# Output of a DFT surrogate for real and hypothetical materials

[ML-r²SCAN with HSE06 band edges] Ti₂Cu₃ on a 4H-SiC(0001) substrate (remark: this method failed a lab check): n-type SBH = 1.22 eV